- Er3Zn4Si4 (P-3m1): ML-DFT-r2SCAN shear modulus 59 GPa
- BaNb5V3CdO12 (P3m1): ML-DFT-r2SCAN shear modulus 100 GPa
- tetragonal Sr3Mn2In2SnSe10 (No. 123): ML-r²SCAN+rVV10 shear modulus 22 GPa
- monoclinic CaLa8Mg2In (No. 12): ML-DFT-r2SCAN shear modulus 16 GPa
- triclinic Bi16O25 (No. 1): ML-DFT-r2SCAN shear modulus 26 GPa
- monoclinic N8H12Cl4 (No. 14): ML-r²SCAN+rVV10 shear modulus 10 GPa
- hexagonal Sr3AlP3 (No. 176): ML-DFT-r2SCAN shear modulus 25 GPa
- monoclinic Ca3Ag4P2 (No. 12): ML-DFT-r2SCAN shear modulus 30 GPa
- triclinic GaPSe4 (No. 1): ML-r²SCAN+rVV10 shear modulus 14 GPa
- trigonal U3Ti2CdO5 (No. 147): ML-r²SCAN+D4 shear modulus 54 GPa
- monoclinic Ba2Sb2O7 (No. 12): ML-r²SCAN+rVV10 shear modulus 18 GPa
- tetragonal ReSn7I7F11 (No. 99): ML-DFT-r2SCAN shear modulus 8 GPa